GaSb/Cd0.1875Mg0.8125Se on Zn0.125Cd0.875Se(001) | ML-HSE06 with spin–orbit coupling (remark: this method failed a lab check) | conduction-band offset (Cd$_{0.1875}$Mg$_{0.8125}$Se minus GaSb) 0.01 eV
BaLaCoRuO$_6$ (P2$_1$) | ML-r2SCAN+U | ΔE$_f$ -2.38 eV atom⁻¹
La6ScZn2 (C2/m) | ML-r²SCAN | B$_0$ 31.8 GPa
ordered LaGa$_{0.5}$Al$_{0.5}$O$_3$ (R-3), Si atom occupying an Al lattice site (Si$_{Al}$) | ML-r2SCAN with HSE06 band edges (remark: further charges may be stable) | E(+1/0) - E$_{VBM}$ 5.52 eV
NbTlAs2O9 (P-1), (001) surface, from the bulk band edges | ML-HSE06 | ionization energy 9.32 eV
Ag3MnY3S8 (R-3m) | ML-r²SCAN | m$_e$* 1.10 m_0
amorphous Al58Hf36Si6 oxide | ML-r²SCAN (remark: a learned potential made the glass) | total dielectric constant (electronic + ionic) 11.9
LaYO₃/PbHf₀.₇₅Ti₀.₂₅O₃, strained to BiAl₀.₇₅Ga₀.₂₅O₃ (001) | an ML model of a dielectric-dependent hybrid with spin–orbit coupling (remark: this method failed a lab check) | conduction-band offset (PbHf$_{0.75}$Ti$_{0.25}$O$_3$ minus LaYO$_3$) -2.77 eV
Ba$_2$Bi$_2$O$_7$ (Imma), Sn atom occupying a Ba lattice site (Sn$_{Ba}$) | ML-HSE06 (remark: further charges may be stable) | E(+1/0) - E$_{VBM}$ 1.38 eV
Ba$_2$CuAgSb$_2$ (P2/m) | ML-r2SCAN+rVV10 | m$_e$* 0.47 m_0
monolayer PtSe2 on Sn(100) | ML-r2SCAN+rVV10 with HSE06 band edges (remark: this method failed a lab check) | n-type barrier height 0.71 eV
amorphous As37Sc31Y32 oxide | ML-r²SCAN (remark: a learned potential made the glass) | estimated energy gap including band tails 3.86 eV
MgIr$_2$Si$_2$ (I4/mmm) | ML-r²SCAN | electron-phonon resistivity at 300 K 16.3 uOhm cm
Cs4GeN3 (P21/m) | ML-r²SCAN | estimated E$_g$ 0.00 eV
YZnGa$_3$ (C2) | ML-r²SCAN | plasma frequency 3.52 eV
CuZn(110) on Si-ended La2SiO5(010) (X1 oxyorthosilicate structure) | ML-r2SCAN+rVV10 with HSE06 band edges | n-type barrier height 2.31 eV
interface of Zn$_x$Mg$_{1-x}$Se (x = 0.75) with Al$_x$Ga$_{1-x}$As (x = 0.75), pseudomorphic on GaAs(001) | ML-HSE06 with spin–orbit coupling (remark: this method failed a lab check) | conduction-band offset (Al$_{0.75}$Ga$_{0.25}$As minus Zn$_{0.75}$Mg$_{0.25}$Se) 0.24 eV
W$_2$VRh (Ama2) | ML-r²SCAN | estimated E$_g$ 0.00 eV
amorphous P34Ge4Se62 | ML-r2SCAN+rVV10 (remark: a learned potential made the glass) | density 3.74 g/cm³
In0.9375Ga0.0625P/In0.5Al0.5As0.8125P0.1875 on Al0.125Ga0.875As(001) | ML-HSE06 with spin–orbit coupling (remark: this method failed a lab check) | conduction-band offset (In$_{0.5}$Al$_{0.5}$As$_{0.8125}$P$_{0.1875}$ minus In$_{0.9375}$Ga$_{0.0625}$P) 0.36 eV
SrTi$_2$O$_5$(010) slab (Cmmm), from the bulk band edges | ML-HSE06 | ionization energy 6.36 eV
a-In$_{13}$Ge$_{40}$Te$_{20}$Se$_{27}$ | ML-r2SCAN with HSE06's shift (remark: a learned potential made the glass; this method failed a lab check) | estimated Tauc gap 0.45 eV
Ca$_3$Si$_4$WN$_2$O$_{11}$ (Cm) | ML-r2SCANh (remark: without LO-TO splitting) | ω$_{max}$(Γ) 1149 cm-1
Ba2ZnIrO6 (Ima2) | ML-HSE06 | estimated E$_g$ 1.85 eV
Hf$_3$B$_2$ (P4/mbm) | ML-r²SCAN | average linear thermal expansion coefficient at 300 K 6.3 ppm/°C
YAlGe(118) slab (I4/mmm) | ML-RPBE | ΔE_N (RPBE) -0.63 eV
La$_2$Pd$_2$Ga(301) slab (P4/mbm) | ML-RPBE | ΔE_N (RPBE) -0.82 eV
a-Nb$_{59}$Se$_{21}$S$_{20}$ | ML-r2SCAN+rVV10 (remark: a learned potential made the glass) | formation energy per atom (E$_{form}$) -0.67 eV atom⁻¹
SrRh$_2$Al$_2$ (P4/nmm) | ML-r²SCAN | B$_0$ 100 GPa
Tl$_4$ScOsO$_4$F$_4$ (Cmmm) | ML-r2SCAN+rVV10 | ΔE$_f$ -2.10 eV atom⁻¹
amorphous Al44Ba31Si14Mg11 oxynitride with 16% N | ML-r2SCAN+rVV10 (remark: a learned potential made the glass) | density 3.97 g/cm³
C$_{32}$H$_{32}$B$_2$ (P-1) | ML-r2SCAN+rVV10 | G-modulus 4.83 GPa